Crystal & Method & Remark & Φ$_{Bn}$ [eV] \\
\hline
film of Zr$_2$Rh on Si(001) & ML-r2SCAN with HSE06 band edges & this method failed a lab check & 0.3 \\
film of TaNi$_2$ on InGaAs$_2$(001) & ML-r2SCAN with HSE06 band edges & this method failed a lab check & 0.0 \\
ZrGa2 on AlN(000-1) & ML-r2SCAN with HSE06 band edges & this method failed a lab check & 2.4 \\
film of TaPt$_3$ on Si(110) & ML-r2SCAN with HSE06 band edges & this method failed a lab check & 0.6 \\
film of Nb$_3$Pt on InAlAs$_2$(110) & ML-r2SCAN with HSE06 band edges & this method failed a lab check & 0.5 \\
Zr3Si2 on AlN(0001) & ML-r2SCAN with HSE06 band edges & this method failed a lab check & 2.2 \\
film of Hf$_2$Ga$_3$ on InAs(001) & ML-r2SCAN with HSE06 band edges & this method failed a lab check & -0.4 \\
film of Zr$_5$Si$_3$ on α-Ga$_2$O$_3$(11-20) & ML-r2SCAN with HSE06 band edges & this method failed a lab check & 0.3 \\
film of Pd$_3$Sn on 6H-SiC(000-1) & ML-r2SCAN with HSE06 band edges & this method failed a lab check & 0.9 \\
film of Ta$_2$Si on diamond(001) & ML-r2SCAN with HSE06 band edges & this method failed a lab check & 4.0 \\
WIr3 on ZnSe(001) & ML-r2SCAN with HSE06 band edges & this method failed a lab check & 1.5 \\
Ta5Sb4 on SiGe(001) & ML-r2SCAN with HSE06 band edges & this method failed a lab check & 0.7 \\
film of CrP$_2$ on ZnO(000-1) & ML-r2SCAN with HSE06 band edges & this method failed a lab check & 0.3 \\
film of Au$_3$In on Ge(111) & ML-r2SCAN with HSE06 band edges & this method failed a lab check & 0.7 \\
IrO2 on 6H-SiC(0001) & ML-r2SCAN with HSE06 band edges & this method failed a lab check & 1.7 \\
film of HfNi$_2$Si$_2$ on β-Ga$_2$O$_3$(100) & ML-r2SCAN with HSE06 band edges & this method failed a lab check & 0.1 \\
VRh3 on InP(110) & ML-r2SCAN with HSE06 band edges & this method failed a lab check & 0.4 \\
film of CaSi on c-BN(001) & ML-r2SCAN with HSE06 band edges & this method failed a lab check & 2.8 \\
AuSb2 on GaAs(001) & ML-r2SCAN with HSE06 band edges & this method failed a lab check & 0.8 \\
Ti2Pd on InAs(110) & ML-r2SCAN with HSE06 band edges & this method failed a lab check & -0.5 \\
film of ScSb on AlGaN$_2$(0001) & ML-r2SCAN with HSE06 band edges & this method failed a lab check & 1.6 \\
film of Sr on GaN(10-10) & ML-r2SCAN with HSE06 band edges & this method failed a lab check & 1.0 \\
film of Ag$_3$Sb on Si(110) & ML-r2SCAN with HSE06 band edges & this method failed a lab check & 0.7 \\
ZrNi on O-terminated diamond(110) & ML-r2SCAN with HSE06 band edges & this method failed a lab check & 3.4 \\